an ML model of the study of adsorption in HSE06+D4 (starting from r2SCAN's structures) predicts that the (111) surface plane of V₃Cr₂₀B₆ (vanadium chromium boride) (space group Fm3̄m) has an adsorption energy of oxygen from HSE06 with the D4 dispersion correction of -2.54 eV.

ML-r²SCAN predicts that sodalite-type Ca₄Al₆O₁₂S (space group I4̄3m) (calculated at 300 K) has an isotopically pure lattice thermal conductivity of 4.4 W/(m·K).

ML-r2SCAN+rVV10 with HSE06 band edges predicts that Pb (001) on a fluorite-structured CaF₂ (111) substrate has a Schottky barrier Φ_n of 3.69 eV.

ML-PBEsol + SOC gives ScCuGe (scandium copper germanide) (space group P6₃mc) a bulk resistivity at room temperature of 33.0 micro-ohm cm.

ML-HSE06 gives RbKRhO₃ (rubidium potassium rhodium oxide) (space group P1̄) a predicted bandgap of 2.03 eV.

ML-r2SCAN+rVV10 predicts that the (100) surface plane of In₂HgTiS₄ (indium mercury titanium sulfide) (space group Pmn2₁) has an ionization potential (IP) of 5.47 eV.

ML-r2SCAN+rVV10 gives Mg₂AuInTe₄ (magnesium gold indium telluride) (space group I4̄2m) a valence-band hole effective mass of 0.72 m0.

ML-r2SCAN+rVV10 with HSE06 band edges gives Hf(0001) on CaCO3(10−14) (calcite structure) a Schottky barrier Φ_n of 2.46 eV.